Output of a DFT surrogate for real and hypothetical materials

At the ML-DFT-r2SCAN level, MoIr2Ge3 (space group Pmc21) shows a reflectance (λ = 550 nm) of 44.2 %.